According to ML-DFT-r2SCAN, a neutral La vacancy in LaCr2Pd10Ru10 in I4/mmm (La-rich) has a formation energy of 4.3 eV.
According to ML-r²SCAN+rVV10, the (112̄3) surface of Ti₆Ga₂C₃Bi₂ in P3̄m1 has a work function of 4.0 eV.
According to ML-DFT-HSE06, Ti vacancy in Ni5SnTi4O15 in Cmm2 (remark: further charges may be stable) has a transition level above valence band (+1/0) of 0.7 eV.
According to ML-DFT-r2SCAN, La₃Mg₃Al₂Zn₂Ga in Pmmn has an estimated band gap of 0.0 eV.
According to ML-r²SCAN+rVV10, BaMoGe in P4/nmm has a plasma frequency of 2.1 eV.
According to ML-DFT-r2SCAN, Th₃AlPt₁₅Au₂ in P4/mmm has a formation energy of -0.8 eV/atom.
At the ML-DFT-r2SCAN level, BaY₂Au₄ in Immm shows a plasma frequency of 3.6 eV.
At the ML-HSE06+SOC level, Zn0.3125Cd0.6875Se/In0.4375Ga0.5625As on GaAs(001) (remark: this method failed a lab check) shows an electron barrier from the first layer into the second of 0.1 eV.
At the ML-r²SCAN+rVV10 level, CdGa2GeSe5 in P63/m shows a shear modulus of 17 GPa.
At the ML-DFT-r2SCAN level, Pb dissolved in Rh at 500 K shows a free energy of segregation to grain boundaries of -0.9 eV.
According to ML-DFT-r2SCAN, Cd₂Be₉Te₉ in P3m1 (temperature: 300) has a mean lattice thermal conductivity with one isotope of each element at 300 K by the Boltzmann equation in r2SCAN of 15 W/(m K).
At the ML-DFT-r2SCAN level, Zn₁₁Os₄Cu₉ in Cmmm shows a plasma frequency of 3.7 eV.
At the ML-DFT-r2SCAN level, LaCrPN in P4/nmm shows a plasma frequency of 2.4 eV.
According to an ML model of a dielectric-dependent hybrid+SOC, the CaₓPb₁₋ₓSnO₃ (x = 0.5)/SrₓPb₁₋ₓHfO₃ (x = 0.5) heterojunction, coherently strained to (001)-oriented CaZrO₃ (remark: this method failed a lab check) has an electron barrier from the first layer into the second of 0.8 eV.
According to ML-DFT-r2SCAN, the (112̄0) surface of Zr₅Al₃N in P6₃/mcm has a work function of 4.4 eV.
At the ML-DFT-r2SCAN level, BiInTeO₆ in P321 shows an electron effective mass of 0.6 m_e.